Rough figures, taken from calculations and perturbed at random

approximate HSE06 predicts that Ge on Zr's site next to N on O's site in monoclinic ZrO2 (P21/c) has a binding energy (positive if they attract) (between neutral defects) of 0.65 eV.
approximate HSE06 gives the Zn-Li pair (Zn_Ga–Li_Ga) in GaN a binding energy (positive if they attract) (Li_Ga(0) + Zn_Ga(-1) → Li_Ga–Zn_Ga(-1)) of -0.22 eV.
approximate HSE06 gives the O-Y pair (O_i–Y_Al) in sapphire (Al2O3) a binding energy (positive if they attract) (between neutral defects) of 0.9 eV.
approximate HSE06 gives Zn on Ga's site next to Zn on Ga's site in beta-Ga2O3 (C2/m) a binding energy (positive if they attract) (Zn_Ga(-1) + Zn_Ga(0) → Zn_Ga–Zn_Ga(-1)) of 0.12 eV.
approximate HSE06 predicts that the H-Li pair (H_i–Li_Mg) in MgO has a binding energy (positive if they attract) (Li_Mg(-1) + H_i(-1) → Li_Mg–H_i(-2)) of -0.43 eV.
approximate HSE06 predicts that the vacancy-Hf pair (Va_Zn–Hf_In) in monoclinic InGaZnO4 (P2/m, monoclinic) (an ordered alloy) (remark: the host may rearrange around v_Zn(0)) has a binding energy (positive if they attract) (between neutral defects) of 2.33 eV.
approximate HSE06 predicts that the Ti-Ga pair (Ti_In–Ga_In) in bixbyite In2O3 has a binding energy (positive if they attract) (Ga_In(+1) + Ti_In(+1) → Ga_In–Ti_In(+2)) of 0.42 eV.
approximate HSE06 gives a vacancy of Si next to interstitial H in α-quartz SiO2 (P3221) (remark: v_Si–H_i(-1) may not be converged; the host may rearrange around v_Si(-2)) a binding energy (positive if they attract) (v_Si(-2) + H_i(+1) → v_Si–H_i(-1)) of 5.08 eV.
approximate HSE06 predicts that S on O's site next to interstitial Cu in monoclinic HfO2 (P21/c) (remark: a level of S_O–Cu_i may be missing) has a binding energy (positive if they attract) (S_O(0) + Cu_i(+1) → S_O–Cu_i(+1)) of 1 eV.
approximate HSE06 predicts that the Mg-In pair (Mg_Zn–In_Zn) in ZnO has a binding energy (positive if they attract) (In_Zn(+1) + Mg_Zn(0) → In_Zn–Mg_Zn(+1)) of 0.13 eV.
approximate HSE06 gives the vacancy-N pair (Va_Ga–N_P) in GaP (remark: N_P–v_Ga can rearrange into a lower defect; v_Ga can rearrange into a lower defect) a binding energy (positive if they attract) (between neutral defects) of 0.51 eV.
approximate HSE06 gives Bi on Si's site next to interstitial O in diamond cubic Si (Fd-3m) a binding energy (positive if they attract) (Bi_Si(+1) + O_i(0) → Bi_Si–O_i(+1)) of 0.23 eV.
approximate HSE06 predicts that the F-Al pair (F_O–Al_Ti) in anatase TiO2 has a binding energy (positive if they attract) (between neutral defects) of 3.5 eV.
approximate HSE06 predicts that the N-F pair (N_O–F_O) in argutite (GeO2) has a binding energy (positive if they attract) (F_O(+1) + N_O(0) → F_O–N_O(+1)) of 0.09 eV.
approximate HSE06 predicts that a vacancy of Ga next to a vacancy of Sb in zinc-blende GaSb (F-43m) (remark: v_Sb can rearrange into a lower defect) has a binding energy (positive if they attract) (Fermi level at mid-gap) of 1.66 eV.
approximate HSE06 gives the Si-Be pair (Si_Al–Be_Al) in AlN a binding energy (positive if they attract) (between neutral defects) of 5.05 eV.
approximate HSE06 predicts that the C-B pair (C_i–B_Si) in 4H-SiC (P63mc, hexagonal) has a binding energy (positive if they attract) (B_Si(-1) + C_i(+1) → B_Si–C_i(0)) of 3.19 eV.
approximate HSE06 gives Sc on Ce's site next to a vacancy of O in ceria (CeO2) (Fm-3m) a binding energy (positive if they attract) (Fermi level at mid-gap) of 0.49 eV.
approximate HSE06 gives the Si-Si pair (Si_B–Si_B) in h-BN (P63/mmc, hexagonal) a binding energy (positive if they attract) (Fermi level at mid-gap) of -0.43 eV.
approximate HSE06 predicts that the H-vacancy pair (H_i–Va_O) in monoclinic HfZrO4 (Pc, monoclinic) (an ordered alloy) has a binding energy (positive if they attract) (Fermi level at the host's own trapped hole's level) of -0.22 eV.
approximate HSE06 predicts that a molybdenum divacancy (Va_Mo–Va_Mo) in 2H-MoS2 (remark: v_Mo–v_Mo(-3) may not be converged; v_Mo–v_Mo can rearrange into a lower defect) has a binding energy (positive if they attract) (v_Mo(-2) + v_Mo(-1) → v_Mo–v_Mo(-3)) of 1.83 eV.
approximate HSE06 predicts that the H-Li pair (H_i–Li_Be) in wurtzite BeO (P63mc, hexagonal) has a binding energy (positive if they attract) (Fermi level at mid-gap) of 0.74 eV.
approximate HSE06 predicts that an oxygen divacancy (Va_O–Va_O) in sinoite (Si2N2O) has a binding energy (positive if they attract) (Fermi level at mid-gap) of 0.5 eV.
approximate HSE06 gives the N-Ga pair (N_O–Ga_Sn) in tetragonal rutile SnO2 a binding energy (positive if they attract) (between neutral defects) of 0.47 eV.
approximate HSE06 predicts that the vacancy-N pair (Va_P–N_P) in InP has a binding energy (positive if they attract) (N_P(0) + v_P(+1) → N_P–v_P(+1)) of 0.19 eV.
approximate HSE06 predicts that the vacancy-S pair (Va_Ga–S_As) in CuAu-type InGaAs2 (an ordered alloy) (remark: S_As–v_Ga(0) may not be converged; v_Ga can rearrange into a lower defect) has a binding energy (positive if they attract) (between neutral defects) of 1.46 eV.
approximate HSE06 gives the vacancy-Y pair (Va_O–Y_Zr) in zircon-type ZrSiO4 a binding energy (positive if they attract) (Y_Zr(-1) + v_O(0) → Y_Zr–v_O(-1)) of -0.12 eV.
approximate HSE06 gives the Sn-Sn pair (Sn_Ge–Sn_Ge) in Ge a binding energy (positive if they attract) (Fermi level at the valence band's top) of -0.54 eV.
approximate HSE06 gives the Ge-Ge pair (Ge_Y–Ge_Y) in cubic Y2O3 (Ia-3, cubic) (remark: some electrons of Ge_Y–Ge_Y(-4) may be the host's own; the host may rearrange around Ge_Y–Ge_Y(-4); some electrons of Ge_Y(-2) may be the host's own) a binding energy (positive if they attract) (Ge_Y(-2) + Ge_Y(-2) → Ge_Y–Ge_Y(-4)) of -0.1 eV.